Surrogate-model predictions

At the ML-predicted r2SCAN+rVV10 level, a film of rhombohedral Sr2NI(0001) on orthorhombic Sr2PdO3(001) shows a separation work of 0.26 J/m².
According to ML-predicted r2SCAN+rVV10, a film of rhombohedral HgIn(10-14) on C49 ZrSi2(010) has a separation work of 2.02 J/m².
At the ML-predicted r2SCAN+rVV10 level, a film of cubic V3Si(110) on cubic InSb(110) (remark: this method failed a lab check: work of separation) shows a separation work of 2.94 J/m².
According to ML-predicted r2SCAN+rVV10, a film of orthorhombic Nb5B6(010) on tetragonal Hf2Si(001) has a separation work of 4.98 J/m².
According to ML-predicted r2SCAN+rVV10, Im-3m Na(100) on Fd-3m YNi2(111) has a separation work of 1.23 J/m².
At the ML-predicted r2SCAN+rVV10 level, a film of orthorhombic PtGe(001) on tetragonal TmOI(001) (remark: this method failed a lab check: work of separation) shows a separation work of 0.43 J/m².
At the ML-predicted r2SCAN+rVV10 level, a film of Au(001) on ZrSi2(001) (remark: this method has passed no lab check, and failed one on pairs that react) shows an ideal work of separation (W_sep) of 2.68 J/m².
According to ML-predicted r2SCAN+rVV10, a film of cubic AlP(110) on trigonal Mg3Nb6O11(11-20) has a separation work of 1.38 J/m².
According to ML-predicted r2SCAN+rVV10, a film of hexagonal Cd(0001) on rhombohedral Al2O3(0001) (remark: this method failed a lab check: work of separation) has a separation work of 0.76 J/m².
At the ML-predicted r2SCAN+rVV10 level, Pm-3m Fe4N(111) on C2/m Lu2Si2O7(010) (remark: this method failed a lab check: work of separation) shows a separation work of 1.45 J/m².
According to ML-predicted r2SCAN+rVV10, P63/mmc PtSb(10-10) on R-3c LaAlO3(01-12) (remark: this method failed a lab check: work of separation) has a separation work of 1.02 J/m².
According to ML-predicted r2SCAN+rVV10, a film of face-centered cubic Pb(100) on bcc Cs(100) has a separation work of 0.53 J/m².
At the ML-predicted r2SCAN+rVV10 level, a film of hexagonal Ru(10-11) on rhombohedral PdCoO2(01-15) shows a separation work of 3.26 J/m².
According to ML-predicted r2SCAN+rVV10, Im-3m Cr(111) on R-3m KHoS2(10-11) (remark: this method failed a lab check: work of separation) has a separation work of 1.33 J/m².
At the ML-predicted r2SCAN+rVV10 level, a film of stannite-type Cu2CdGeTe4(001) on cubic SrTiO3(100) shows a separation work of 0.63 J/m².
According to ML-predicted r2SCAN+rVV10, a film of hexagonal TaS2(0001) on cubic SnTe(100) (remark: this method failed a lab check: work of separation) has a separation work of 0.61 J/m².
At the ML-predicted r2SCAN+rVV10 level, a film of hexagonal YSF(0001) on chalcopyrite CaGeN2(110) shows a separation work of 1.36 J/m².
According to ML-predicted r2SCAN+rVV10, a film of orthorhombic Ag2SeO4(001) on TiO2(101) [I4_1/amd] has a separation work of 0.87 J/m².
At the ML-predicted r2SCAN+rVV10 level, a film of hexagonal Be(10-11) on monoclinic NdS2(100) (remark: this method failed a lab check: work of separation) shows a separation work of 1.37 J/m².
According to ML-predicted r2SCAN+rVV10, a film of rhombohedral KLaS2(10-11) on trigonal AlPO4(0001) has a separation work of 0.89 J/m².
According to ML-predicted r2SCAN+rVV10, a film of cubic HfRu(100) on rhombohedral HgIn(10-14) has a separation work of 3.28 J/m².
At the ML-predicted r2SCAN+rVV10 level, a film of rhombohedral Al4C3(0001) on orthorhombic LaFeO3(110) shows a separation work of 1.39 J/m².
According to ML-predicted r2SCAN+rVV10, a film of rhombohedral SrNiF6(11-20) on cubic BeS(111)B has a separation work of 1.42 J/m².
At the ML-predicted r2SCAN+rVV10 level, a film of hexagonal ZrNi3(10-11) on trigonal TiSe2(0001) shows a separation work of 2.01 J/m².
At the ML-predicted r2SCAN+rVV10 level, a film of cubic YH2(111) on chalcopyrite MgGeP2(110) (remark: this method failed a lab check: work of separation) shows a separation work of 1.67 J/m².
At the ML-predicted r2SCAN+rVV10 level, R-3m RbTmS2(0001) on F-43m ZnS(110) shows a separation work of 0.2 J/m².
At the ML-predicted r2SCAN+rVV10 level, a film of tetragonal CuAl2(110) on cubic YPt3(100) shows a separation work of 5.2 J/m².
At the ML-predicted r2SCAN+rVV10 level, P63/m Nb3S4(11-20) on Pnma NiGe(001) shows a separation work of 1.29 J/m².
At the ML-predicted r2SCAN+rVV10 level, a film of cubic YSe(100) on orthorhombic PbCl2(100) (remark: this method failed a lab check: work of separation) shows a separation work of 0.79 J/m².
According to ML-predicted r2SCAN+rVV10, a film of Au(111) on Ti2N(111) (remark: this method has passed no lab check, and failed one on pairs that react) has an ideal work of separation (W_sep) of 2.59 J/m².
According to ML-predicted r2SCAN+rVV10, a film of β-Ta2N(0001) on hexagonal Hf2S(0001) has a separation work of 4.98 J/m².
According to ML-predicted r2SCAN+rVV10, a film of rhombohedral Sr3P2O8(0001) on hexagonal BeO(0001)A has a separation work of 2.29 J/m².